Machine-learning estimates, not calculations

We ran ML-predicted r2SCAN+rVV10 on Cmcm HfGe2(010) on Pm-3n Nb3Au(100) and found that its interface separation energy is 3.95 J/m2. We ran ML-predicted r2SCAN+rVV10 on bct In (110) deposited on B2 TbZn (110) and found that its interface separation energy is 1.8 J/m2. We ran ML-predicted r2SCAN+rVV10 on AlB2-type ThNi2 (10-10) deposited on hexagonal NbB2 (10-11) and found that its interface separation energy is 4.28 J/m2. We ran ML-predicted r2SCAN+rVV10 on cubic ScSb (100) deposited on tetragonal NbRu (101) and found that its interface separation energy is 2.52 J/m2. When cubic Nb3Al2C (110) deposited on cubic ZrO2 (110) is calculated with ML-predicted r2SCAN+rVV10 (remark: this method failed a lab check: work of separation), the interface separation energy is 2.4 J/m2. When Pm-3m BaMoO3(100) on P213 PtAl(110) is calculated with ML-predicted r2SCAN+rVV10, the interface separation energy is 2.04 J/m2. We ran ML-predicted r2SCAN+rVV10 on cubic HfC (100) deposited on tetragonal Co2B (101) and found that its interface separation energy is 3.5 J/m2. We ran ML-predicted r2SCAN+rVV10 on D8m W5Si3 (100) deposited on cubic V3Ge (100) and found that its interface separation energy is 3.71 J/m2. When tetragonal Ba2PbO4 (112) deposited on orthorhombic Ba3P4 (010) is calculated with ML-predicted r2SCAN+rVV10, the interface separation energy is 1.35 J/m2. We ran ML-predicted r2SCAN+rVV10 on hexagonal LaGa2 (10-12) deposited on body-centered cubic W (110) and found that its interface separation energy is 3.07 J/m2. We ran ML-predicted r2SCAN+rVV10 on Pa-3 PdAs2(100) on P-6m2 WN(0001) and found that its interface separation energy is 3.29 J/m2. We ran ML-predicted r2SCAN+rVV10 on tetragonal Mn3Ga (001) deposited on γ-Ni (111) and found that its interface separation energy is 4.22 J/m2. When bct In (101) deposited on cubic CuI (110) is calculated with ML-predicted r2SCAN+rVV10 (remark: this method failed a lab check: work of separation), the interface separation energy is 0.49 J/m2. We ran ML-predicted r2SCAN+rVV10 on orthorhombic V3B4 (110) deposited on hexagonal CdS (10-10) (remark: this method failed a lab check: work of separation) and found that its interface separation energy is 1.41 J/m2. We ran ML-predicted r2SCAN+rVV10 on hexagonal Al5C3N (0001) deposited on monoclinic Ta2O5 (100) and found that its interface separation energy is 1.15 J/m2. We ran ML-predicted r2SCAN+rVV10 on P6/mmm MgB2(10-11) on P-3m1 TiS2(0001) (remark: this method failed a lab check: work of separation) and found that its interface separation energy is 1.32 J/m2. When tetragonal Ta2Ni (110) deposited on monoclinic Pd5B2 (201) is calculated with ML-predicted r2SCAN+rVV10, the interface separation energy is 4.68 J/m2. We ran ML-predicted r2SCAN+rVV10 on Pnma ZrPtGe(100) on I4/mcm Ni2B(101) and found that its interface separation energy is 4.31 J/m2. We ran ML-predicted r2SCAN+rVV10 on trigonal MgI2 (0001) deposited on tetragonal BaZrN2 (001) and found that its interface separation energy is 0.29 J/m2. We ran ML-predicted r2SCAN+rVV10 on rhombohedral HgIn (01-12) deposited on tetragonal AcOCl (001) (remark: this method failed a lab check: work of separation) and found that its interface separation energy is 0.32 J/m2. When orthorhombic WP2 (021) deposited on tetragonal Ta3B2 (110) is calculated with ML-predicted r2SCAN+rVV10, the interface separation energy is 4.05 J/m2. When 4H SiC (0001)B deposited on rhombohedral RbSmO2 (0001) is calculated with ML-predicted r2SCAN+rVV10, the interface separation energy is 0.73 J/m2. When hexagonal BN (0001) deposited on cubic Tl2PtCl6 (111) is calculated with ML-predicted r2SCAN+rVV10, the interface separation energy is 0.3 J/m2. We ran ML-predicted r2SCAN+rVV10 on cubic CoAl (100) deposited on cubic InP (100) (remark: this method failed a lab check: work of separation) and found that its interface separation energy is 4.24 J/m2.